{"formula": "Na3AsS4 (sodium tetrathioarsenate)", "sg": "#114", "xc": "ML-r2SCAN", "E_bind of the hole polaron [meV]": 103}
{"formula": "CaY3Pt4", "sg": "P4/mmm", "xc": "ML-r2SCAN", "interband ε2 at 0.75 eV": 6.7}
{"formula": "SmMn6Sn6", "sg": "#191", "xc": "ML-r2SCAN", "best-axis ρλ [×10⁻¹⁶ Ω m²]": 16.4}
{"formula": "ZnTl2Te4", "sg": "I-4", "case": "Zn on Tl's site", "xc": "ML-r2SCAN+rVV10 with HSE06 band edges", "remark": "further charges may be stable", "Ec − ε(0/-) [eV]": 0.89}
{"formula": "Ca4Cd10SnS16", "sg": "#8", "xc": "ML-r2SCAN+rVV10", "cell volume per atom [Å3/atom]": 25.6}
{"formula": "SrTe (strontium monotelluride)", "sg": "#225", "case": "fluorine substituting for tellurium, in the growth environment that most promotes this defect", "xc": "ML-r2SCAN+rVV10 with HSE06 band edges", "remark": "further charges may be stable", "defect formation energy of the +1 charge state for EF at the valence band edge [eV]": -0.73}
{"formula": "MnV2Ni3", "sg": "#123", "xc": "ML-r2SCAN", "vibrational contribution to the free energy at 100 K [meV/atom]": 36.6}
{"formula": "Mn2SiO4 (dimanganese silicate)", "sg": "#227", "xc": "ML-HSE06", "maximum on-site magnetic moment [μB]": 4.3}